Neural-network predictions for possibly hypothetical materials (not calculations):

Sr2TeNpO6 (space group I4/mmm) (at 300 K) was studied in ML-r2SCAN+U, where its median mean free path of heat-carrying phonons equals 9.1 nm. titanium manganese molybdenum oxide (TiMn₃Mo₄O₁₆) (space group Pmc2₁, orthorhombic) (temperature: 300 K) was studied in ML-r2SCAN, where its median mean free path of heat-carrying phonons equals 24.4 nm. zinc magnesium vanadium oxide (ZnMg₃₀VO₃₂) (space group P4/mmm, tetragonal) (temperature: 300 K) was studied in ML-r2SCAN+U, where its median mean free path of heat-carrying phonons equals 232 nm. Sr6Sm2GdTa3O18 (space group P63/mmc) (at 300 K) was studied in ML-r2SCAN, where its median mean free path of heat-carrying phonons equals 8.7 nm. Within ML-r2SCAN, copper iron fluoride (CuFe₂F₈) (space group P2₁/c, monoclinic) (temperature: 300 K) is found to have a median mean free path of heat-carrying phonons of 9.8 nm. Within ML-r2SCAN, MgCdGa8TeP8Se (space group P-1) (at 300 K) is found to have a median mean free path of heat-carrying phonons of 123 nm. Within ML-r2SCAN+rVV10, GeTe₂ (germanium ditelluride) (space group P4₂/nmc, tetragonal) (temperature: 300 K) is found to have a median mean free path of heat-carrying phonons of 24.5 nm. Within ML-r2SCAN, calcium tin sulfide (Ca₅SnS₆) (space group C2/m, monoclinic) (temperature: 300 K) is found to have a median mean free path of heat-carrying phonons of 23.6 nm. Y₄N₂S₃ (space group C2/c, monoclinic) (temperature: 300 K) was studied in ML-r2SCAN, where its median mean free path of heat-carrying phonons equals 40 nm. DyAlCO (space group P6₃mc, hexagonal) (temperature: 300 K) was studied in ML-r2SCAN+U, where its median mean free path of heat-carrying phonons equals 106 nm. Within ML-r2SCAN+rVV10, AgIn₃Sb₂Se₂ (space group P4̄m2, tetragonal) (temperature: 300 K) is found to have a median mean free path of heat-carrying phonons of 18.4 nm. mercury indium telluride (HgIn₂Te₄) (space group P2, monoclinic) (temperature: 300 K) was studied in ML-r2SCAN+rVV10, where its median mean free path of heat-carrying phonons equals 47 nm.